Estimated by a model fitted to DFT

ML-estimated r2SCAN+rVV10 predicts that Fm-3m PtSn2(110) on Pm-3m VRh3(110) has a work per unit area to separate the interface into two free surfaces of 3.42 J m-2.
ML-estimated r2SCAN+rVV10 gives a LaMg(100)/Al5C3N(0001) junction (remark: this method failed a lab check: work of separation) a work per unit area to separate the interface into two free surfaces of 1.33 J m-2.
ML-estimated r2SCAN+rVV10 predicts that a MnPd(110)/Pt2Te3(0001) junction has a work per unit area to separate the interface into two free surfaces of 1.4 J m-2.
ML-estimated r2SCAN+rVV10 gives a Mn2Au(001)/MgF2(101) junction (remark: this method failed a lab check: work of separation) a work per unit area to separate the interface into two free surfaces of 0.61 J m-2.
ML-estimated r2SCAN+rVV10 gives an YNi2(100)/FeAs2(010) junction (remark: this method failed a lab check: work of separation) a work per unit area to separate the interface into two free surfaces of 3.18 J m-2.
ML-estimated r2SCAN+rVV10 gives a MoP(0001)/NiGe(011) junction a work per unit area to separate the interface into two free surfaces of 4.17 J m-2.
ML-estimated r2SCAN+rVV10 predicts that I4/mcm Mo2B(101) on R-3m Sr3V2O8(01-12) (remark: this method failed a lab check: work of separation) has a work per unit area to separate the interface into two free surfaces of 1.54 J m-2.
ML-estimated r2SCAN+rVV10 predicts that a Ca2SiO4(010)/RbHoS2(10-14) junction has a work per unit area to separate the interface into two free surfaces of 0.86 J m-2.
ML-estimated r2SCAN+rVV10 gives a TiW(110) [bcc (110)]/Cu2SiSe3(010) junction (remark: this method failed a lab check: work of separation) a work per unit area to separate the interface into two free surfaces of 2.98 J m-2.
ML-estimated r2SCAN+rVV10 predicts that a Zr2Ni(110)/HoHg(110) junction has a work per unit area to separate the interface into two free surfaces of 2.8 J m-2.
ML-estimated r2SCAN+rVV10 gives Na(110)/LiF(001) (remark: this method failed a lab check: a work of adhesion's change between two substrates) a reversible work per unit area to separate the interface into two free surfaces of 0.21 J m-2.
ML-estimated r2SCAN+rVV10 predicts that Mo(110)/B-ended W2B(001) (remark: this method has passed no lab check, and failed one on pairs that react) has a reversible work per unit area to separate the interface into two free surfaces of 5.4 J m-2.
ML-estimated r2SCAN+rVV10 gives a MgPd(111)/PaOBr3(10-1) junction (remark: this method failed a lab check: work of separation) a work per unit area to separate the interface into two free surfaces of 0.53 J m-2.
ML-estimated r2SCAN+rVV10 gives a Bi2Ir2O7(100)/Ca2Si(001) junction (remark: this method failed a lab check: work of separation) a work per unit area to separate the interface into two free surfaces of 2.83 J m-2.
ML-estimated r2SCAN+rVV10 gives a LaMg3(111)/TmTl(100) junction a work per unit area to separate the interface into two free surfaces of 2.23 J m-2.
ML-estimated r2SCAN+rVV10 predicts that a ZrTe2(0001)/LaSn3(111) junction has a work per unit area to separate the interface into two free surfaces of 0.64 J m-2.
ML-estimated r2SCAN+rVV10 predicts that Pnma Cr3C(010) on Pnnm OsAs2(010) (remark: this method failed a lab check: work of separation) has a work per unit area to separate the interface into two free surfaces of 3.94 J m-2.
ML-estimated r2SCAN+rVV10 gives a cubic CuI(100)/SrSe(100) junction a work per unit area to separate the interface into two free surfaces of 0.54 J m-2.
ML-estimated r2SCAN+rVV10 predicts that a Be(0001)/Mo2B(101) junction has a work per unit area to separate the interface into two free surfaces of 4.42 J m-2.
ML-estimated r2SCAN+rVV10 predicts that P-43m Cu3TaTe4(110) on F-43m GaSb(110) has a work per unit area to separate the interface into two free surfaces of 0.61 J m-2.
ML-estimated r2SCAN+rVV10 predicts that a Ru7B3(10-10)/Ca2Si(001) junction (remark: this method failed a lab check: work of separation) has a work per unit area to separate the interface into two free surfaces of 3.32 J m-2.
ML-estimated r2SCAN+rVV10 predicts that a Co2MnSi(111)/FeCo(110) junction has a work per unit area to separate the interface into two free surfaces of 4.38 J m-2.
ML-estimated r2SCAN+rVV10 gives a NiAl(110)/Bi2OS2(001) junction (remark: this method failed a lab check: work of separation) a work per unit area to separate the interface into two free surfaces of 1 J m-2.
ML-estimated r2SCAN+rVV10 predicts that an YIr2(100)/Si(100) junction (remark: this method failed a lab check: work of separation) has a work per unit area to separate the interface into two free surfaces of 4.83 J m-2.
ML-estimated r2SCAN+rVV10 predicts that a Sr2ZnN2(001)/CaMoO4(001) junction has a work per unit area to separate the interface into two free surfaces of 0.88 J m-2.
ML-estimated r2SCAN+rVV10 gives Pa-3 PdAs2(110) on C2/m CuAl(11-2) a work per unit area to separate the interface into two free surfaces of 1.99 J m-2.
ML-estimated r2SCAN+rVV10 predicts that a Pd(111)/Pt3Ge(112) junction has a work per unit area to separate the interface into two free surfaces of 3.25 J m-2.
ML-estimated r2SCAN+rVV10 predicts that a Ti5Si3(10-10)/ZrW2(100) junction has a work per unit area to separate the interface into two free surfaces of 4.37 J m-2.
ML-estimated r2SCAN+rVV10 predicts that a TaP(001)/NbTe4(100) junction has a work per unit area to separate the interface into two free surfaces of 2.33 J m-2.
ML-estimated r2SCAN+rVV10 gives a NiSb(10-10)/TiTc(110) junction a work per unit area to separate the interface into two free surfaces of 2.64 J m-2.
ML-estimated r2SCAN+rVV10 gives a Ni2Si(100)/Cu6Sn5(001) junction a work per unit area to separate the interface into two free surfaces of 2.92 J m-2.
ML-estimated r2SCAN+rVV10 gives P63/mmc Ru2B3(10-12) on Fm-3m NaCl(100) (remark: this method failed a lab check: work of separation) a work per unit area to separate the interface into two free surfaces of 0.58 J m-2.